Rough figures, taken from calculations and perturbed at random

Be on In moving with a neighbouring V_In in charge state -4 in bixbyite In2O3 was studied in approximate r2SCAN (remark: The guest and the vacancy have formal charges of one sign, so they may repel, and be kept together only by the definition), where its hopping barrier for long-range diffusion (in all three dimensions) equals 2.37 eV.
Within approximate r2SCAN, interstitial Ca in charge state +2 in wurtzite AlN is found to have a hopping barrier for long-range diffusion (within the (0 0 1) plane) of 0.15 eV.